Surrogate-model predictions

surrogate hybrid DFT (HSE06) run on 4H-silicon carbide, substitutional B on the C site next to the N interstitial finished: E_b (positive if bound) for (B_C-N_i)[-] formed from B_C[-] + N_i[0] = 0.47 eV
estimated hybrid DFT (HSE06) run on gallium(III) phosphide, substitutional Cd on the Ga site next to the K interstitial finished: E_b (positive if bound) for n-type limit, E_F = E_c = 0.52 eV